Formula, Space group, Theory, Estimated band gap [eV]
C16H11F3N2O3, "P-1, #2", ML-HSE06, 3.44
ZrTl3Sn2SbSe6S4, "P3, #143", ML-HSE06, 1.52
Pd7SbAs2, I4/mmm, ML-HSE06, 0.00
Be4BO4N, "P3, #143", ML-HSE06, 8.22
H2Se4O9, "P1, #1", ML-HSE06, 4.84
NaAg2Te3O3F15, "Fmm2, #42", ML-HSE06, 3.19
CuMg2InTe4, "I-4, #82", ML-HSE06, 1.85
Sc2BiTe, "P6_3/mmc, #194", ML-HSE06, 0.00
Ba2BiPdO6, C2/m, ML-HSE06, 1.49
NaSb3Se2I2O2, Amm2, ML-HSE06, 1.23
K7Al4ZnSb7, "P-1, #2", ML-HSE06, 1.53
K3BiBr3Cl3, "C2, #5", ML-DD-RSH-CAM with spin-orbit coupling, 5.44
CdInAlGeN4, "Pc, #7", ML-HSE06, 2.46
In4MoWO10, "R-3, #148", ML-HSE06, 0.57
NiH28C40Br2N6, "P2_1/m, #11", ML-HSE06, 2.09
BeZr6I12, "P-1, #2", ML-HSE06, 1.01